compound & theory & remark & formation energy per atom [eV/atom] \\
\hline
a-S$_{56}$Ge$_{26}$Sb$_{11}$Te$_7$ & ML-r²SCAN+D3 & a learned potential made the glass & -0.23 \\
a-P$_2$O$_5$-SiO$_2$-Sc$_2$O$_3$-TiO$_2$ (molar ratio 23.9:42.3:16.9:16.9) & ML-r²SCAN & a learned potential made the glass & -3.00 \\
a-Al$_{0.63}$Ga$_{0.3}$La$_{0.07}$O$_{0.8}$N$_{0.47}$ & ML-r²SCAN & a learned potential made the glass & -2.21 \\
amorphous Si76Ta24 oxide & ML-r²SCAN & a learned potential made the glass & -2.93 \\
amorphous La78Si22 oxynitride with 20% N & ML-r²SCAN & a learned potential made the glass & -2.98 \\
a-Si$_{0.41}$Al$_{0.38}$Sr$_{0.21}$O$_{1.2}$N$_{0.26}$ & ML-r²SCAN & a learned potential made the glass & -2.74 \\
a-Si$_{0.52}$Sc$_{0.23}$Al$_{0.15}$La$_{0.1}$O$_{1.51}$N$_{0.17}$ & ML-r²SCAN & a learned potential made the glass & -3.00 \\
a-As$_{54}$Se$_{38}$Ga$_8$ & ML-r²SCAN+D3 & a learned potential made the glass & -0.07 \\
a-S$_{65}$Si$_{35}$ & ML-r²SCAN+D3 & a learned potential made the glass & -0.62 \\
a-Ge$_{38}$Ga$_{33}$Si$_{19}$Te$_{10}$ & ML-r²SCAN+D3 & a learned potential made the glass & -0.20 \\
a-S$_{39}$Te$_{25}$Ge$_{20}$Ga$_9$As$_7$ & ML-r²SCAN+D3 & a learned potential made the glass & -0.21 \\
a-Se$_{57}$Ge$_{33}$Te$_{10}$ & ML-r²SCAN+D3 & a learned potential made the glass & -0.14 \\
a-Al$_2$O$_3$-SiO$_2$-Y$_2$O$_3$ (molar ratio 31.5:60.1:8.4) & ML-r²SCAN & a learned potential made the glass & -3.11 \\
amorphous silicon titanium strontium oxynitride (Ti/(Si+Ti+Sr) = 0.24, Sr/(Si+Ti+Sr) = 0.19, N/(N+O) = 0.28) & ML-r²SCAN & a learned potential made the glass & -2.50 \\
a-Se$_{73}$As$_{14}$Sb$_{13}$ & ML-r²SCAN+D3 & a learned potential made the glass & -0.02 \\
a-Ge$_{0.85}$Mg$_{0.15}$O$_{1.19}$N$_{0.44}$ & ML-r²SCAN & a learned potential made the glass & -1.74 \\